ML-r²SCAN + spin-orbit coupling gives FrAl(SO4)2 [P-3] a conduction band spin splitting parameter αc of 0.0000 eV Å.
ML-r²SCAN + spin-orbit coupling predicts that C5H16Cl2BiO9Se2 [P-1] has a conduction band spin splitting parameter αc of 0.0000 eV Å.
ML-r²SCAN + spin-orbit coupling gives Na2Ag2ThS4 [C2/m] a conduction band spin splitting parameter αc of 0.0000 eV Å.
ML-r²SCAN + spin-orbit coupling predicts that Rb6Al3GaI2O16 [Ia-3] has a conduction band spin splitting parameter αc of 0.0000 eV Å.
ML-r²SCAN + spin-orbit coupling gives ZnH17C17N7O4 [Cm] a conduction band spin splitting parameter αc of 0.0407 eV Å.
ML-r²SCAN + spin-orbit coupling predicts that C12F16S2 [P-1] has a conduction band spin splitting parameter αc of 0.0000 eV Å.
ML-r²SCAN + spin-orbit coupling gives La(OH)Se [P2_1/m] a conduction band spin splitting parameter αc of 0.0000 eV Å.
ML-r²SCAN + spin-orbit coupling predicts that Ba2Ga4Se13 [P2_1/c] has a conduction band spin splitting parameter αc of 0.0000 eV Å.
ML-r²SCAN + spin-orbit coupling gives TlBiZnS3 [P2_1/m] a conduction band spin splitting parameter αc of 0.0000 eV Å.
ML-r²SCAN + spin-orbit coupling gives CsCaI2Br [P4/mmm] a conduction band spin splitting parameter αc of 0.0000 eV Å.
ML-r²SCAN + spin-orbit coupling gives Cs3BAs2 [C2/c] a conduction band spin splitting parameter αc of 0.0000 eV Å.
ML-r²SCAN + spin-orbit coupling predicts that BaBi(BF4)F6 [Pnma] has a conduction band spin splitting parameter αc of 0.0000 eV Å.
ML-r²SCAN + spin-orbit coupling gives AgCaCl3 [P-31m] a conduction band spin splitting parameter αc of 0.0000 eV Å.
ML-r²SCAN + spin-orbit coupling gives K2UTiN4 [P2/m] a conduction band spin splitting parameter αc of 0.0000 eV Å.
ML-r²SCAN + spin-orbit coupling gives Sr3GaS4Cl [Pnma] a conduction band spin splitting parameter αc of 0.0000 eV Å.
ML-r²SCAN + spin-orbit coupling gives BiSbO2S [R3m] a conduction band spin splitting parameter αc of 0.9766 eV Å.
ML-r²SCAN + spin-orbit coupling predicts that Cs2La2PuS6 [C2/m] has a conduction band spin splitting parameter αc of 0.0000 eV Å.
ML-r²SCAN + spin-orbit coupling gives C10H12Cl2O4 [P2_1/c] a conduction band spin splitting parameter αc of 0.0000 eV Å.
ML-r²SCAN + spin-orbit coupling predicts that K2LiCrH6 [P1] has a conduction band spin splitting parameter αc of 0.0663 eV Å.
ML-r²SCAN + spin-orbit coupling predicts that K2TeO3 [P2_1/c] has a conduction band spin splitting parameter αc of 0.0000 eV Å.
ML-r²SCAN + spin-orbit coupling predicts that GaBF5 [Immm] has a conduction band spin splitting parameter αc of 0.0000 eV Å.
ML-r²SCAN + spin-orbit coupling predicts that C11H11ClN2O6Nb [P-1] has a conduction band spin splitting parameter αc of 0.0000 eV Å.
ML-r²SCAN + spin-orbit coupling predicts that Ca5V3O12Cl [P-1] has a conduction band spin splitting parameter αc of 0.0000 eV Å.
ML-r²SCAN + spin-orbit coupling predicts that Na4Sr2Si3O10 [C2/c] has a conduction band spin splitting parameter αc of 0.0000 eV Å.
ML-r²SCAN + spin-orbit coupling predicts that SrMg2FeH8 [P-3m1] has a conduction band spin splitting parameter αc of 0.0000 eV Å.
ML-r²SCAN + spin-orbit coupling predicts that Cs4ZrSe4 [P21/c] has a conduction band spin splitting parameter αc of 0.0000 eV Å.
ML-r²SCAN + spin-orbit coupling predicts that YAg3Te3 [R-3] has a conduction band spin splitting parameter αc of 0.0000 eV Å.
ML-r²SCAN + spin-orbit coupling predicts that MoGd2O6 [C2/c] has a conduction band spin splitting parameter αc of 0.0000 eV Å.
ML-r²SCAN + spin-orbit coupling gives Mg2SnBi2Se2S4 [P21/c] a conduction band spin splitting parameter αc of 0.0000 eV Å.
ML-r²SCAN + spin-orbit coupling predicts that Ba4MgSb2O10 [R3m] has a conduction band spin splitting parameter αc of 0.0699 eV Å.
ML-r²SCAN + spin-orbit coupling gives C12H14Br2N2PdS [P-1] a conduction band spin splitting parameter αc of 0.0000 eV Å.
ML-r²SCAN + spin-orbit coupling gives TiTaSbO6 [P-1] a conduction band spin splitting parameter αc of 0.0000 eV Å.